# Approximate values from a learned model (not simulated directly)

ML-r2SCAN meta-GGA run on trigonal SrNbVO6 (No. 143) finished: ΔH_f = -2.96 eV/atom
ML-r2SCAN+rVV10 run on monoclinic NaAsS2(10-2) slab (No. 14) finished: ionization potential = 5.20 eV
ML-HSE06 hybrid DFT run on triclinic Cs2Ho2MoW4O19 (No. 2) (remark: without LO-TO splitting) finished: ω_max(Γ) = 1024 cm^-1
ML-DFT (PBEsol) run on Ti3C (R-3m), (01-12) surface finished: work function = 3.72 eV
ML-r2SCAN+rVV10 run on orthorhombic Ba2SnMnTe4 (No. 65) finished: bulk modulus B = 37.2 GPa
ML-r2SCAN+rVV10 run on rhombohedral Y8Sb4TeSe3Cl4 (No. 160) finished: effective hole mass = 0.56 m₀
ML-r2SCAN with HSE06's shift run on amorphous Hf24Al22S25Te29 (remark: a learned potential made the glass; this method failed a lab check) finished: estimated Tauc band gap = 1.86 eV
ML-r2SCAN meta-GGA run on tetragonal Hf5Co4Ni(001) slab (No. 123) finished: r²SCAN ΔE_ads(O) = -3.11 eV
ML-r2SCAN+U run on ZrTi4Sn3O16 (Pc), (10-1) surface, from the bulk band edges finished: ionization potential = 7.86 eV
ML-r2SCAN+rVV10 with HSE06 band edges run on monolayer WS2 on MoSi2(110) (remark: this method failed a lab check) finished: Schottky barrier height for electrons = 0.47 eV
ML-r2SCAN meta-GGA run on orthorhombic HfSc12Ta3NiB19 (No. 65) finished: bulk modulus B = 170 GPa
ML-r2SCAN meta-GGA run on tetragonal La2Ni3RhGa4 (No. 115) finished: unscreened plasma frequency = 3.87 eV
ML-HSE06+SOC run on interface of InxGa1−xAs (x = 0.875) with Al0.6875Ga0.3125P0.1875Sb0.8125, coherently strained to (110)-oriented GaSb (remark: this method failed a lab check) finished: electron barrier from In0.875Ga0.125As into Al0.6875Ga0.3125P0.1875Sb0.8125 = 1.35 eV
ML-r2SCAN with hybrid band edges run on a-Ta0.8Nd0.2O2.3/Ge (remark: a learned potential made the glass; this method failed a lab check; 4f levels left out) finished: electron barrier from Ge into Ta0.8Nd0.2O2.3 = 1.92 eV
ML-r2SCAN+U run on Cr2Ni2Pt2S3O9 (I4mm) finished: shear modulus μ = 61 GPa
ML-r2SCAN meta-GGA run on SmAlCrGe2 (Pmm2), (101) surface finished: work function = 3.87 eV